# Output of a DFT surrogate for possibly hypothetical materials

At the ML-r²SCAN level, Y6C2Te3S (C2/m) shows an unscreened Drude plasma frequency ħω_p of 2.95 eV.
According to ML-r²SCAN, Pt<sub>3</sub>TeAg (Cmcm, no. 63) has an unscreened Drude plasma frequency ħω_p of 4.14 eV.
At the ML-r²SCAN level, MgSc<sub>6</sub>Sb<sub>2</sub> (P-62m, no. 189) shows an unscreened Drude plasma frequency ħω_p of 1.95 eV.
At the ML-r²SCAN level, Sc4BiTe3 (I4/mmm) shows an unscreened Drude plasma frequency ħω_p of 4.33 eV.
At the ML-r²SCAN level, PdThC<sub>2</sub> (P4/nmm, no. 129) shows an unscreened Drude plasma frequency ħω_p of 3.96 eV.
At the ML-r²SCAN level, Sn<sub>10</sub>Ni<sub>3</sub>Fe<sub>3</sub>Ba<sub>4</sub> (P4/nmm, no. 129) shows an unscreened Drude plasma frequency ħω_p of 2.68 eV.
According to ML-r²SCAN, Ga<sub>4</sub>Au<sub>6</sub>RhCa<sub>3</sub> (Imm2, no. 44) has an unscreened Drude plasma frequency ħω_p of 3.91 eV.
At the ML-r²SCAN level, La2Au3Ga2 (R-3m) shows an unscreened Drude plasma frequency ħω_p of 3.56 eV.
At the ML-r²SCAN level, Cu<sub>2</sub>Nb<sub>4</sub>TaP<sub>3</sub> (P2<sub>1</sub>2<sub>1</sub>2<sub>1</sub>, no. 19) shows an unscreened Drude plasma frequency ħω_p of 2.13 eV.
At the ML-r²SCAN level, Ti<sub>4</sub>H<sub>3</sub>N (R-3m, no. 166) shows an unscreened Drude plasma frequency ħω_p of 2.97 eV.
At the ML-r²SCAN level, InAgTi<sub>4</sub> (Cmmm, no. 65) shows an unscreened Drude plasma frequency ħω_p of 3.29 eV.
According to ML-r²SCAN, NaIr<sub>4</sub>Al<sub>2</sub>Sc<sub>2</sub> (Cm, no. 8) has an unscreened Drude plasma frequency ħω_p of 3.29 eV.